These calculated values have been blurred a little, so none is exact

Calculations on the Ti_Al–Hᵢ pair in sapphire (alumina) with approximate hybrid DFT (HSE06) yield a double acceptor level (1-/2-) above E_v of 7.36 eV.

With approximate hybrid DFT (HSE06), we obtain for the S_C–Sn_C pair in cubic carbon [Fd-3m, #227] a double donor level (2+/1+) above E_v of 2 eV.

With approximate hybrid DFT (HSE06), we obtain for the Si_Hf–Vac_O pair in polar orthorhombic hafnium oxide [Pca2₁, #29] a double donor level (2+/1+) above E_v of 4.36 eV.

Calculations on interstitial F next to interstitial O in 4H-SiC [P63mc] with approximate hybrid DFT (HSE06) yield a transition level (1+/1-) above E_v of 1.35 eV.

Calculations on the N_O–Vac_O pair in zircon-type hafnium silicate with approximate hybrid DFT (HSE06) yield a transition level (1-/3-) above E_v of 6.83 eV.

Calculations on the Au_Si–P_Si pair in c-silicon with approximate hybrid DFT (HSE06) (remark: at or just beyond a band edge in HSE06) yield a double donor level (2+/1+) above E_v of -0.12 eV.

With approximate hybrid DFT (HSE06), we obtain for the La_Zr–Mg_Zr pair in baddeleyite (zirconia) (remark: the host may rearrange around La_Zr–Mg_Zr(0); the host may rearrange around La_Zr–Mg_Zr(-1)) an acceptor level (0/1-) above E_v of 1.09 eV.

Calculations on B on N's site next to C on N's site in h-BN [P63/mmc] with approximate hybrid DFT (HSE06) yield a donor level (1+/0) above E_v of 1.81 eV.

With approximate hybrid DFT (HSE06), we obtain for Re on W's site next to interstitial H in 2H-WSe2 [P63/mmc] a double donor level (2+/1+) above E_v of 0.73 eV.

Calculations on interstitial N next to interstitial N in wurtzite GaN [P63mc] with approximate hybrid DFT (HSE06) yield a donor level (1+/0) above E_v of 2.57 eV.

With approximate hybrid DFT (HSE06), we obtain for the Ag_Zn–Ga_Zn pair in wurtzite zinc oxide a donor level (1+/0) above E_v of 1.01 eV.

Calculations on Mg on Al's site next to Zn on Al's site in wurtzite AlN [P63mc] with approximate hybrid DFT (HSE06) yield a donor level (1+/0) above E_v of 0.15 eV.

With approximate hybrid DFT (HSE06), we obtain for the N_O–Vac_Ga pair in beta-gallium oxide (remark: N_O–v_Ga(-4) may not be converged; N_O–v_Ga can rearrange into a lower defect) a transition level (3-/4-) above E_v of 3.33 eV.

With approximate hybrid DFT (HSE06), we obtain for the Al_La–Vac_O pair in hexagonal lanthanum oxide [P-3m1, #164] a double acceptor level (1-/2-) above E_v of 5.02 eV.

With approximate hybrid DFT (HSE06), we obtain for the C_O–Zr_Si pair in α-quartz silica [P3₂21, #154] (remark: C_O–Zr_Si(+3) has rearranged away from the named sites; C_O–Zr_Si(+3) may not be converged; C_O–Zr_Si(+2) may not be converged) a triple donor level (3+/2+) above E_v of 1.34 eV.

With approximate hybrid DFT (HSE06), we obtain for O on N's site in β-Si3N4 [P63/m] (remark: the host may rearrange around O_N(-1); the host may rearrange around O_N(-3); some electrons of O_N(-3) may be the host's own) a transition level (1-/3-) above E_v of 5.54 eV.

Calculations on the P_Te–Vac_Te pair in cubic zinc telluride [F-43m, #216] with approximate hybrid DFT (HSE06) (remark: the host may rearrange around P_Te–v_Te(-1); P_Te–v_Te can rearrange into a lower defect) yield a transition level (1+/1-) above E_v of 1.32 eV.

Calculations on Ti on Hf's site next to interstitial H in HfZrO4 [Pc] (an ordered alloy) with approximate hybrid DFT (HSE06) yield a double donor level (2+/1+) above E_v of -0.07 eV.

With approximate hybrid DFT (HSE06), we obtain for the Cu_Ga–O_As pair in zinc-blende gallium arsenide [F-43m, #216] an acceptor level (0/1-) above E_v of 0.1 eV.

Calculations on Ti on Mg's site next to interstitial H in MgO [Fm-3m] with approximate hybrid DFT (HSE06) yield a donor level (1+/0) above E_v of 3.78 eV.

Calculations on the Fᵢ–Fᵢ pair in c-indium oxide with approximate hybrid DFT (HSE06) (remark: F_i–F_i(+1) can rearrange into a lower defect; F_i–F_i(0) can rearrange into a lower defect; F_i–F_i can rearrange into a lower defect) yield a donor level (1+/0) above E_v of 0.2 eV.

Calculations on the Na_Sr–Na_Sr pair in antiferrodistortive strontium titanate with approximate hybrid DFT (HSE06) (remark: sensitive to the host's soft mode; the perfect host can distort, which the reference lacks; the host may rearrange around Na_Sr–Na_Sr(0)) yield a transition level (0/2-) above E_v of 1.34 eV.

With approximate hybrid DFT (HSE06), we obtain for the In_Sn–Nb_Sn pair in rutile tin dioxide a donor level (1+/0) above E_v of -0.11 eV.